Predictions of a model fitted to DFT for possibly hypothetical materials.

[ML-r²SCAN] MoRu40Si39 in I4/m: imaginary part of the interband dielectric function at 5 eV = 12
[ML-r²SCAN] ScFe3Y2 in No. 191: imaginary part of the interband dielectric function at 5 eV = 5.8
[ML-r²SCAN] Ti2TcNiPd2Zn2 in No. 115: imaginary part of the interband dielectric function at 5 eV = 8.1
[ML-r²SCAN] HfAg9 in No. 12: imaginary part of the interband dielectric function at 5 eV = 4.8
[ML-r²SCAN] SrRhAl4 in No. 51: imaginary part of the interband dielectric function at 5 eV = 6.5
[ML-r²SCAN] Co2RhPt3 in No. 65: imaginary part of the interband dielectric function at 5 eV = 5.6
[ML-r²SCAN] CaMgMnB4Rh4C in No. 139: imaginary part of the interband dielectric function at 5 eV = 6.6
[ML-r²SCAN] Ca2Pt4Mg5 in No. 69: imaginary part of the interband dielectric function at 5 eV = 4.2
[ML-r²SCAN] Pd5Te4 in C2/m: imaginary part of the interband dielectric function at 5 eV = 6.2
[ML-r²SCAN] Ba2Ca3Al15Pd5 in P3: imaginary part of the interband dielectric function at 5 eV = 5.1
[ML-r²SCAN] Zr5Al3In2Ge5Sb5 in No. 186: imaginary part of the interband dielectric function at 5 eV = 11
[ML-r²SCAN] MnAu4Zn3 in No. 123: imaginary part of the interband dielectric function at 5 eV = 4.7
[ML-r²SCAN] MgZn2Al in No. 63: imaginary part of the interband dielectric function at 5 eV = 2.1
[ML-r²SCAN] La2Nb2OS4F in No. 115: imaginary part of the interband dielectric function at 5 eV = 6.6
[ML-r2SCAN+rVV10] Y3HfTe2 in R3m: imaginary part of the interband dielectric function at 5 eV = 8.4
[ML-r²SCAN] Sr6Ca3Nb16Cd8Pd12 in No. 5: imaginary part of the interband dielectric function at 5 eV = 6.5
[ML-r²SCAN] Ga3Ti2 in No. 43: imaginary part of the interband dielectric function at 5 eV = 16
[ML-r²SCAN] LaIr2Al2 in I4/mmm: imaginary part of the interband dielectric function at 5 eV = 6.9
[ML-r2SCAN+rVV10] BaZr2Bi2 in I4/mmm: imaginary part of the interband dielectric function at 5 eV = 9
[ML-r²SCAN] Ba4ScAu3 in No. 63: imaginary part of the interband dielectric function at 5 eV = 4.9
[ML-r²SCAN] NiAuAl2 in No. 59: imaginary part of the interband dielectric function at 5 eV = 7.4
[ML-r²SCAN] RuNbCu in No. 187: imaginary part of the interband dielectric function at 5 eV = 12
[ML-r²SCAN] MgLaIr4 in No. 216: imaginary part of the interband dielectric function at 5 eV = 7.9
[ML-r2SCAN+rVV10] Ho6Si2SbTe3 in No. 12: imaginary part of the interband dielectric function at 5 eV = 10